Output of a DFT surrogate:

junction between Ba0.5Pb0.5TiO3 and KNbO3, strained to Ba0.5Sr0.5TiO3 (001) | an ML model of a dielectric-dependent hybrid + spin-orbit coupling (remark: this method failed a lab check) | electron barrier from the first layer into the second: -0.45 eV
junction between β-AlGaO3 and β-Al0.25In0.25Ga1.5O3, strained to β-Al1.5In0.5O3 (−201) | an ML model of a dielectric-dependent hybrid + spin-orbit coupling (remark: this method failed a lab check) | electron barrier from the first layer into the second: -0.69 eV